At the ML-HSE06 with spin–orbit coupling level, Ga0.9375Al0.0625N/In0.0625Al0.625Ga0.3125N grown on Al0.1875Ga0.8125N(0001) (remark: this method failed a lab check) shows a conduction-band edge of In0.0625Al0.625Ga0.3125N above that of Al0.0625Ga0.9375N of 0.45 eV.
According to ML-HSE06, Ba2ZnMoO6 (Immm) has an estimated bandgap of 3.36 eV.
According to ML-r2SCAN, Ba2SrZn24Ni12 (20-21) (P-6, No. 174) has an E_vac − EF of 3.56 eV.
According to an ML model of a dielectric-dependent hybrid with spin–orbit coupling, β-In0.5Al1.5O3/β-Ga2O3 grown on β-Al0.75Ga1.25O3(010) (remark: this method failed a lab check) has a conduction-band edge of β-Ga2O3 above that of β-Al1.5In0.5O3 of -0.78 eV.
At the ML-HSE06 level, Sr3As3N7 (P2/c, No. 13) shows an estimated bandgap of 3.68 eV.
At the ML-r2SCAN level, K3Eu7Np8F50 (P2/m) (remark: without LO-TO splitting) shows a highest-frequency Γ mode without LO–TO splitting of 512 1/cm.
According to ML-r2SCAN+U and HSE06, Ni2AlO2(GaO3) (P1, No. 1) has an ion-clamped dielectric constant of 3.86.
According to ML-r2SCAN, Y2IrNi3Sb4 (P-4m2, No. 115) has an estimated bandgap of 0.00 eV.
According to ML-r2SCAN with hybrid band edges, the 4H-SiC/Ti0.9Sn0.1O1.6 interface (remark: a learned potential made the glass; this method failed a lab check) has an electron injection barrier of -0.48 eV.
According to ML-r2SCAN+rVV10, the AuLiCl4 homobilayer (remark: this method failed a lab check) has a separation work of 0.213 J/m^2.
At the ML-r2SCAN level, an amorphous SiO2–HfO2 dielectric stack incorporating a layer of Eu–Ho–O with cation fractions of 75% Eu and 25% Ho (remark: a learned potential made the glass; this method failed a lab check; the HfO2 is largely crystalline) shows a threshold voltage shift of -0.397 V.
At the ML-r2SCAN level, Ta2Pd5 (P4/mmm, No. 123) shows an estimated bandgap of 0.00 eV.
At the ML-r2SCAN level, Ti15ReCr16 (Cm) shows a ΔHf of 0.08 eV per atom.
According to ML-r2SCAN, the (0001) surface of Ce2(TeO3)3 (P-3c1) has an ionisation energy of 3.35 eV.
According to ML-r2SCAN+rVV10 with HSE06 band edges, monolayer SnSe2 on Nb(110) (remark: this method failed a lab check) has a barrier height ΦBn of 0.59 eV.
According to ML-r2SCAN, ordered GeSe0.875S0.125 (012) (P-1, No. 2) has an ionisation energy of 5.21 eV.